Estimated by a model fitted to DFT

According to ML-predicted HSE06, Cu on Hf's site next to Sc on Hf's site in monoclinic HfO2 (space group P21/c) (remark: shallow levels aren't counted) has a ε(-1/-2) referenced to the valence band edge of 1.37 eV.
According to ML-predicted HSE06, Pd on Si's site next to Pd on Si's site in silicon has a binding energy of the complex formed via Pd_Si(-1) + Pd_Si(0) → Pd_Si–Pd_Si(-1) of 1.25 eV.
According to estimated HSE06, the 1NN complex of one Sr atom in place of a host Ga atom with the O_N substitutional defect in wurtzite GaN (remark: shallow levels aren't counted) has a (+1/0) level measured from the valence band maximum of 0.23 eV.
At the ML-HSE06 level, a nearest-neighbor pair of a Ti_Ga substitution and Sc on the Ga site in β-Ga2O3 shows a binding energy (Fermi level at the conduction band's bottom) of 0.05 eV.
According to ML-estimated HSE06, Sn replacing an In atom beside Nb in place of one Zn atom in crystalline InGaZnO4, with Ga and Zn ordered in rows (remark: shallow levels aren't counted) has a ε(+4/+3) − E_V of 1.92 eV.
At the ML-estimated HSE06 level, a single Li interstitial and As on the Ge sublattice side by side in germanium shows a defect-pair binding energy for As_Ge(+1) + Li_i(+1) → As_Ge–Li_i(+2) of -0.33 eV.
According to ML-HSE06, Ta on Si's site next to interstitial O in beta-Si3N4 (space group P63/m) (remark: shallow levels aren't counted) has a transition level above valence band (-2/-3) of 5.47 eV.
According to ML-predicted HSE06, Y on the Ti sublattice in the first coordination shell of Cu at a site normally held by Ti in anatase TiO2 (space group I41/amd) has a binding energy when E_F lies at mid-gap of 0.17 eV.
According to ML-HSE06, one Cl atom in place of a host C atom and a single Ga atom replacing C side by side in 4H-SiC (remark: shallow levels aren't counted) has a transition level above valence band (+1/0) of 2.47 eV.
At the ML-HSE06 level, Ni on La's site next to interstitial F in hexagonal La2O3 (space group P-3m1) (remark: shallow levels aren't counted) shows a transition level below conduction band (-2/-3) of 1.04 eV.
According to ML-estimated r2SCAN, Br atom at an interstitial site in charge state +1 in bixbyite Sc2O3 has a kinetic barrier to long-range diffusion of 1.57 eV.
At the surrogate HSE06 level, Fe on B's site next to Fe on B's site in c-BN (remark: shallow levels aren't counted) shows a transition level above valence band (+2/+1) of 0.18 eV.